Estimates from a network trained on simulations for real and hypothetical materials (not calculations):

- LaNiCu [R3m, rhombohedral]: ML-DFT-r2SCAN volume-normalized absorption cross section of a small nanosphere in water (400–700 nm) 16 μm²/μm³
- C16H12N2Te5Zn [P21]: ML-r²SCAN+rVV10 Debye temperature 189 K
- Na2Ti(OH)6 [P-3, trigonal]: ML-r²SCAN+rVV10 SOC-corrected cohesive energy 4.3 eV per atom
- ZrTiNb2Ga2C2 [R-3m]: ML-DFT-r2SCAN wavelength of the reflectance dip 572 nm